A fitted model's guesses for known or invented materials (not simulated directly).

ML-r2SCAN+rVV10 with HSE06 band edges predicts that a missing Ti atom (v_Ti) in TiAg2CaS4 (I-42m) (in the growth that favours it most) (remark: further charges may be stable) has a formation energy with the Fermi level at midgap of 1.93 eV.

ML-r2SCAN+rVV10 with HSE06 band edges predicts that Li on Be's site in MgBeTe2 (I-42d) (in the growth that favours it most) (remark: further charges may be stable) has a formation energy with the Fermi level at midgap of -0.01 eV.

ML-r2SCAN with HSE06 band edges gives a substitutional Er impurity at the In site in orthorhombic lanthanum indium oxide La3InO6 (Cmc21, #36) (in the growth environment that most promotes this defect) (remark: further charges may be stable) a formation energy with the Fermi level at midgap of 0.33 eV.

an ML model of the study of a defect (r2SCAN, against HSE06's band edges) predicts that a Ce-on-Zn substitution (Ce_Zn) in Mo2ZnO7 (P21) (remark: further charges may be stable) has an E_f(defect) at EF = (EV + EC)/2 for the most favorable chemical potentials of 1.09 eV.

ML-r2SCAN+rVV10 with HSE06 band edges gives an Y-on-vanadium substitution (Y_V) in V2O5 (Pmmn) (in the growth that favours it most) (remark: further charges may be stable) a formation energy with the Fermi level at midgap of 3.68 eV.

ML-r2SCAN with HSE06 band edges gives a Cu-on-Be substitution (Cu_Be) in BeSiN2 (Pna21) (in the growth that favours it most) (remark: further charges may be stable) a formation energy with the Fermi level at midgap of 2.33 eV.

ML-r2SCAN with HSE06 band edges gives a missing Mg atom (v_Mg) in Zn2MgO3 (Imm2) (in the growth that favours it most) (remark: further charges may be stable) a formation energy with the Fermi level at midgap of 3.85 eV.

an ML model of the study of a defect (r2SCAN+rVV10, against HSE06's band edges) predicts that interstitial H in HgS (P3221) (remark: further charges may be stable) has an E_f(defect) at EF = (EV + EC)/2 for the most favorable chemical potentials of 1.02 eV.

ML-r2SCAN with HSE06 band edges gives Mn on Ge's site in Ge(SeO3)2 (P21/c) (in the growth that favours it most) (remark: further charges may be stable) a formation energy with the Fermi level at midgap of 0.22 eV.

ML-r2SCAN with HSE06 band edges gives a missing Na atom (v_Na) in Zn2Na3F7 (C2/m) (in the growth that favours it most) (remark: further charges may be stable) a formation energy with the Fermi level at midgap of -0.88 eV.

an ML model of the study of a defect (r2SCAN, against HSE06's band edges) predicts that Co at an interstitial site (Co_i) in TiNi4Ge3O12 (R-3) (remark: further charges may be stable) has an E_f(defect) at EF = (EV + EC)/2 for the most favorable chemical potentials of 2.23 eV.

ML-r2SCAN+rVV10 with HSE06 band edges predicts that a Ni-on-Al substitution (Ni_Al) in AlGaBaTe4 (P4/nbm) (in the growth that favours it most) (remark: further charges may be stable) has a formation energy with the Fermi level at midgap of 1.16 eV.

an ML model of the study of a defect (r2SCAN, against HSE06's band edges, with one trapped carrier's self-interaction removed) gives P at an interstitial site (P_i) in Al2BiYO6 (Pmn21) (remark: further charges may be stable) an E_f(defect) at EF = (EV + EC)/2 for the most favorable chemical potentials of 7.38 eV.

ML-r2SCAN with HSE06 band edges gives Nb on Zr's site in ZrMo2O8 (C2/c) (in the growth that favours it most) (remark: further charges may be stable) a formation energy with the Fermi level at midgap of 0.36 eV.

an ML model of the study of a defect (r2SCAN+rVV10, against HSE06's band edges) predicts that H at an interstitial site (H_i) in ordered Mg0.5Zn0.5SnSb2 (I-4) (remark: further charges may be stable) has an E_f(defect) at EF = (EV + EC)/2 for the most favorable chemical potentials of 1.67 eV.

ML-r2SCAN with HSE06 band edges gives a S-on-O substitution (S_O) in Ca2Ge7O16 (P-4b2) (in the growth that favours it most) (remark: further charges may be stable) a formation energy with the Fermi level at midgap of 1.11 eV.

ML-r2SCAN with HSE06 band edges gives H at an interstitial site (H_i) in WZn3N4 (Pmn21) (in the growth that favours it most) (remark: further charges may be stable) a formation energy with the Fermi level at midgap of 1.57 eV.

ML-r2SCAN+rVV10 with HSE06 band edges gives interstitial H in BaHgSe2 (Pmc21) (in the growth that favours it most) (remark: further charges may be stable) a formation energy with the Fermi level at midgap of 0.98 eV.

ML-r2SCAN with HSE06 band edges predicts that a C-on-O substitution (C_O) in IrY3O6 (R-3) (in the growth that favours it most) (remark: further charges may be stable) has a formation energy with the Fermi level at midgap of 6.92 eV.

ML-r2SCAN+rVV10 with HSE06 band edges gives interstitial Br in RbBr·2H2O (P21/c) (in the growth that favours it most) (remark: further charges may be stable) a formation energy with the Fermi level at midgap of 1.46 eV.

ML-r2SCAN with HSE06 band edges predicts that a N-on-Si substitution (N_Si) in ordered Ba1.5Ca0.5Si (Ibam) (in the growth that favours it most) (remark: further charges may be stable) has a formation energy with the Fermi level at midgap of 1.23 eV.

ML-r2SCAN with HSE06 band edges gives H at an interstitial site (H_i) in Al2Ca3As4 (C2/c) (in the growth that favours it most) (remark: further charges may be stable) a formation energy with the Fermi level at midgap of 1.07 eV.

ML-r2SCAN+rVV10 with HSE06 band edges gives N on Te's site in Sc3GaTe6 (Cmc21) (in the growth that favours it most) (remark: further charges may be stable) a formation energy with the Fermi level at midgap of 1.39 eV.

ML-r2SCAN with HSE06 band edges predicts that H at an interstitial site (H_i) in NiGeO3 (Pnma) (in the growth that favours it most) (remark: further charges may be stable) has a formation energy with the Fermi level at midgap of 0.52 eV.

ML-r2SCAN+rVV10 with HSE06 band edges gives Ba on Cs's site in CsCaInS3 (Cmcm) (in the growth that favours it most) (remark: further charges may be stable) a formation energy with the Fermi level at midgap of 0.17 eV.

ML-r2SCAN with HSE06 band edges predicts that Si on Al's site in Ba3Al2F12 (Pnnm) (in the growth that favours it most) (remark: further charges may be stable) has a formation energy with the Fermi level at midgap of -0.37 eV.

an ML model of the study of a defect (r2SCAN+rVV10, against HSE06's band edges) predicts that Ni on Sb's site in Sb4Se3S3 (Pmc21) (remark: further charges may be stable) has an E_f(defect) at EF = (EV + EC)/2 for the most favorable chemical potentials of 0.94 eV.

ML-r2SCAN+rVV10 with HSE06 band edges predicts that a Li-on-Zn substitution (Li_Zn) in BeZnTe2 (Pmn21) (in the growth that favours it most) (remark: further charges may be stable) has a formation energy with the Fermi level at midgap of -0.49 eV.

ML-r2SCAN with HSE06 band edges gives a Pb-on-Mg substitution (Pb_Mg) in Mg2SrS3 (P-3m1) (in the growth that favours it most) (remark: further charges may be stable) a formation energy with the Fermi level at midgap of 0.35 eV.

an ML model of the study of a defect (r2SCAN, against HSE06's band edges) gives interstitial H in MgMoO4 (C2/m) (remark: further charges may be stable) an E_f(defect) at EF = (EV + EC)/2 for the most favorable chemical potentials of 0.38 eV.

ML-r2SCAN+rVV10 with HSE06 band edges predicts that Te on the S site (Te_S) in ordered ZnTe0.75S0.25 (Pmn21) (in the growth that favours it most) (remark: further charges may be stable) has a formation energy with the Fermi level at midgap of -0.07 eV.

an ML model of the study of a defect (r2SCAN, against HSE06's band edges, with one trapped carrier's self-interaction removed) gives Sb on Ge's site in ZnGeO3 (Pnma) (remark: further charges may be stable) an E_f(defect) at EF = (EV + EC)/2 for the most favorable chemical potentials of -0.55 eV.